Estimates for ideal, clean interfaces

At the ML-r2SCAN+rVV10 level, tetragonal BaTiO<sub>3</sub>(100) covered by rhombohedral MoB<sub>2</sub>(10-14) (remark: this method failed a lab check: work of separation) shows a work of separation W<sub>sep</sub> of 1.65 J m-2.
At the ML-r2SCAN+rVV10 level, P63/mmc Cd(10-10) on I41/amd Mo2N(100) shows a work of separation W<sub>sep</sub> of 2.1 J m-2.
At the ML-r2SCAN+rVV10 level, Pm-3m YPd3(111) on Pm-3m BaSnO3(100) (remark: this method failed a lab check: work of separation) shows a work of separation W<sub>sep</sub> of 2.14 J m-2.
At the ML-r2SCAN+rVV10 level, CsCl-type HoRh(111) covered by orthorhombic ScSi(111) shows a work of separation W<sub>sep</sub> of 3.03 J m-2.
At the ML-r2SCAN+rVV10 level, cubic Ge(110) covered by cubic Cu<sub>3</sub>TaSe<sub>4</sub>(110) shows a work of separation W<sub>sep</sub> of 0.94 J m-2.
At the ML-r2SCAN+rVV10 level, hexagonal LaZn<sub>5</sub>(0001) covered by CsCl-type ErMg(111) shows a work of separation W<sub>sep</sub> of 3.01 J m-2.
At the ML-r2SCAN+rVV10 level, L12-ordered CuAu<sub>3</sub>(110) covered by tetragonal WSi<sub>2</sub>(001) shows a work of separation W<sub>sep</sub> of 2.86 J m-2.
At the ML-r2SCAN+rVV10 level, tetragonal SnO<sub>2</sub>(100) covered by tetragonal MoSi<sub>2</sub>(001) (remark: this method failed a lab check: work of separation) shows a work of separation W<sub>sep</sub> of 2.09 J m-2.